Estimates for ideal, clean interfaces

1. P-3m1 CaCd2P2(0001) on C2/m Sc2Si2O7(110): ML-r2SCAN+rVV10 work of separation 0.6 J/m²
2. film of MgI2(0001) [P-3m1] on CuGaTe2(110) [I-42d]: ML-r2SCAN+rVV10 work of separation 0.2 J/m²
3. film of ScB12(110) [Fm-3m] on HfB2(10-11) [P6/mmm]: ML-r2SCAN+rVV10 work of separation 3.9 J/m²
4. film of CoSi(100) [P2_13] on LaPd3(110) [Pm-3m]: ML-r2SCAN+rVV10 work of separation 3.2 J/m²